Estimated by a model fitted to DFT

[ML-r²SCAN+rVV10] PtSe2(0001) [P-3m1]/KCuO2(110) [Cmcm] junction (remark: this method failed a lab check: work of separation): work of separation = 0.3 J/m²
[ML-r²SCAN+rVV10] P63/mmc V2GaC(10-10) on I-42d AgInS2(101) (remark: this method failed a lab check: work of separation): work of separation = 1.2 J/m²
[ML-r²SCAN+rVV10] Cmce CoGe2(110) on R3m MoS2(0001) (remark: this method failed a lab check: work of separation): work of separation = 0.8 J/m²
[ML-r²SCAN+rVV10] ScAlN2(110) [Pmc21] [wurtzite (10-10)]/NaF(100) [Fm-3m] junction: work of separation = 0.9 J/m²
[ML-r²SCAN+rVV10] TbAs(100) [Fm-3m]/LiBr(100) [Fm-3m] junction (remark: this method failed a lab check: work of separation): work of separation = 0.4 J/m²
[ML-r²SCAN+rVV10] P-4m2 InGaSb2(112) [zincblende (110)] on Pnnm CaCl2(110): work of separation = 0.2 J/m²
[ML-r²SCAN+rVV10] Nb2AlC(0001) [P63/mmc]/IrGe4(10-10) [P3121] junction: work of separation = 4 J/m²
[ML-r²SCAN+rVV10] Rh2P(111) [Fm-3m]/Rb2O(110) [Fm-3m] junction (remark: this method failed a lab check: work of separation): work of separation = 1.1 J/m²
[ML-r²SCAN+rVV10] Ag(111)/rock salt-type HfC(110) (remark: this method has passed no lab check, and failed one on pairs that react): work of separation = 2.7 J/m²
[ML-r²SCAN+rVV10] Fm-3m PtSn2(110) on I41/amd ZrSiO4(100) (remark: this method failed a lab check: work of separation): work of separation = 0.4 J/m²
[ML-r²SCAN+rVV10] P63/mmc Na3As(0001) on R-3m Ca2PI(0001): work of separation = 0.2 J/m²
[ML-r²SCAN+rVV10] Ca(110) [Fm-3m]/Pt2Si3(0001) [P63/mmc] junction: work of separation = 2.6 J/m²
[ML-r²SCAN+rVV10] YSi2(10-10) [P6/mmm]/OsAl2(101) [I4/mmm] junction (remark: this method failed a lab check: work of separation): work of separation = 3 J/m²
[ML-r²SCAN+rVV10] CoSi2(110) [Fm-3m]/Cu2ZnGeSe4(001) [I-42m] junction (remark: this method failed a lab check: work of separation): work of separation = 1 J/m²
[ML-r²SCAN+rVV10] Ti2AlN(0001) [P63/mmc]/HgIn(01-12) [R-3m] junction: work of separation = 3.2 J/m²
[ML-r²SCAN+rVV10] Hf5Ge3(10-11) [P63/mcm]/VNi3(101) [I4/mmm] junction: work of separation = 4.7 J/m²
[ML-r²SCAN+rVV10] Pt(110) [Fm-3m]/MoO2(100) [P21/c] junction: work of separation = 2.2 J/m²
[ML-r²SCAN+rVV10] Nb5Se4(100) [I4/m]/Pt2Si(112) [I4/mmm] junction: work of separation = 0.9 J/m²
[ML-r²SCAN+rVV10] Hf(0001) [P63/mmc]/BaSnO3(110) [Pm-3m] junction (remark: this method failed a lab check: work of separation): work of separation = 4 J/m²
[ML-r²SCAN+rVV10] Ti2GaN(10-10) [P63/mmc]/CuInSe2(101) [I-42d] junction (remark: this method failed a lab check: work of separation): work of separation = 1.2 J/m²
[ML-r²SCAN+rVV10] ThSe(100) [Fm-3m]/MoB(001) [I41/amd] junction: work of separation = 2.6 J/m²
[ML-r²SCAN+rVV10] Lu(0001) [P63/mmc]/Ni3C(01-12) [R-3c] junction: work of separation = 4.3 J/m²
[ML-r²SCAN+rVV10] Fm-3m Ag(100) on P63/mmc MoS2(0001) (remark: this method failed a lab check: work of separation): work of separation = 0.8 J/m²
[ML-r²SCAN+rVV10] Ti4O5(101) [I4/m]/LiTl(110) [Pm-3m] junction: work of separation = 1.9 J/m²